Output of a DFT surrogate for real and hypothetical materials (not calculations).

- tetragonal Cs2LiP in No. 141: ML-r2SCAN+rVV10 shifted to the HSE06 gap RI at 589 nm (along c) 3.19
- tetragonal LaSe2 in No. 140: ML-r2SCAN+rVV10 atomization energy per atom with SOC 5.08 eV per atom
- monoclinic C3H3CsF2O3S in No. 14: ML-r2SCAN+rVV10 rate of change of the band gap with pressure 78 meV/GPa
- cubic Cu3CaTi4O12 in No. 204: ML-r²SCAN lattice vibrational free energy at 600 K -42 meV per atom
- orthorhombic Ba24Co7O36(AsO4) in No. 44: ML-r2SCAN+U magnetization M 0.099 Bohr magnetons per atom
- YBe2AlNiGeO8 in P21/m: ML-r2SCAN+U V/N 9.59 Å³ per atom
- U2Tc in Cmmm: ML-r²SCAN Young's modulus of elasticity 165 GPa
- tetragonal BaLa5AlTiO2 in No. 123: ML-r2SCAN+rVV10 magnetization M 0.001 Bohr magnetons per atom
- ZrHf2N4 in Cmcm, neutral Zr vacancy: ML-r²SCAN change in net magnetic moment per vacancy -0.010 μB
- BaCa5S6 in C2/m: ML-r2SCAN and r2SCAN+rVV10 α_el 37.5 Å³ per formula unit
- Na2Cu2Ge4O11 in P-42m: ML-r2SCAN+U largest local spin moment inside an integration sphere 0.72 μB
- TaNi3(100) (Pmmn)/Al2O3(100) (C2/m): ML-r2SCAN+rVV10 with HSE06 band edges (remark: this method failed a lab check) p-SBH 4.42 eV
- orthorhombic Ce3Al4Sn4 in No. 71: ML-r²SCAN ω_p,max 3.38 eV
- amorphous Sn35Co32Ga28Ge5 oxide: ML-r2SCAN+rVV10 (remark: a learned potential made the glass) average cation coordination 5.14
- rhombohedral Mn3W(AsO4)6 in No. 146: ML-r2SCAN+U electron effective mass in the ab plane 4.7 m_0
- monoclinic La2Te3 in No. 11: ML-r2SCAN+rVV10 and r2SCAN effective mass of the electron polaron 0.70 m_0